Surrogate-model predictions

When Ir₂ReS₆ (No. 166) is calculated with ML-r2SCAN+rVV10, the FM stabilisation energy against the most favourable competing order is -13 meV per magnetic atom.